Estimated by a model fitted to DFT

{"formula": "HfO2", "sg": "Pca21", "case": "interstitial Li and the Zr-on-Hf substitution on neighbouring sites", "xc": "ML-HSE06", "stabilization energy of the pair in Zr_Hf(0) + Li_i(-1) → Zr_Hf–Li_i(-1) [eV]": 0.26}
{"formula": "3C-SiC", "sg": "F-43m", "case": "Cl on the C sublattice and a single Li interstitial on neighbouring sites", "xc": "ML-HSE06", "binding energy (positive if they attract) (Cl_C(+2) + Li_i(+1) → Cl_C–Li_i(+3)) [eV]": -0.69}
{"formula": "alpha-Al2O3", "sg": "R-3c", "case": "Sr_Al-F_i complex", "xc": "estimated HSE06", "binding energy associated with Sr_Al(+1) + F_i(+1) → Sr_Al–F_i(+2) [eV]": 0.89}
{"formula": "sinoite (Si2N2O)", "case": "Co atom at an interstitial site beside Li in place of one Si atom", "xc": "ML-estimated HSE06", "remark": "shallow levels aren't counted", "+2/+1 charge-state transition energy above the VBM [eV]": 0.25}